Estimates from a network trained on simulations for possibly hypothetical materials (not calculations):

rhombohedral BiAgP2Se6 (R-3)
functional: ML-r2SCAN+rVV10
hole mass: 1.5 m_e